Output of a DFT surrogate for real and hypothetical materials (not calculations):

compound; symmetry; functional; figure of merit ρλ along the optimal transport axis [×10⁻¹⁶ Ω m²]
YHf2Ti2AlRh6; Pnma; ML-r2SCAN; 11.0
SrPtIn3; P21/m; ML-r2SCAN; 14.6
LuMnIrPt5; I4/mmm; ML-r2SCAN; 11.0
Y2Co2Ni15; R-3m; ML-r2SCAN; 13.5
LuN2; I4/mmm; ML-r2SCAN; 8.8
La4TaV2Si3W10; P-6m2; ML-r2SCAN; 15.8
Mo4CrSi3; I4/mcm; ML-r2SCAN; 20.3
La14ZnCo4Sn6Pt3; P4mm; ML-r2SCAN; 31.2
CaTi3Zn4; P4/mmm; ML-r2SCAN; 24.4
La4Ga3Bi3PtRh3; Pm; ML-r2SCAN; 20.3
Ca4TiAg3; Pmm2; ML-r2SCAN; 20.3
NiAu14Si; Amm2; ML-r2SCAN; 12.4
Te2Pt3AuGa4; P-4m2; ML-r2SCAN; 12.5
Pr3W2N6; I4/mmm; ML-r2SCAN; 15.8
Ti6PtTe2; P-62m; ML-r2SCAN; 10.1
CoRhN6; C2/m; ML-r2SCAN; 111
CaMg6NbSiPd17; P63/mmc; ML-r2SCAN; 18.7
PtCu2Si4; R-3m; ML-r2SCAN; 10.2
TiGeSi; Cmcm; ML-r2SCAN; 21.0
LaCoPdP2; I-4m2; ML-r2SCAN; 18.3
Zr8Si3OV4; R-3m; ML-r2SCAN; 29.6
Ba2Pt3CuFe4; P-4m2; ML-r2SCAN; 18.4
Co3IrTe6; R-3; ML-r2SCAN; 33.8
Ta9B9SeS2; Cmcm; ML-r2SCAN; 14.9
La5In2As2; Cmce; ML-r2SCAN; 36.0
Y6Si2AsS3; C2/m; ML-r2SCAN; 31.4
Ni3PdLa; C2/m; ML-r2SCAN; 16.4
Mn2NbGa; R-3m; ML-r2SCAN; 11.9
Mg8In5Co4Ni3Sn10; P2_1/m; ML-r2SCAN; 19.8
Nb2AuSi2; P4/mbm; ML-r2SCAN; 16.5
Mg2Cu2Al; C2/m; ML-r2SCAN; 9.8
Hg3Se2S; Cmc2_1; ML-r²SCAN+rVV10; 422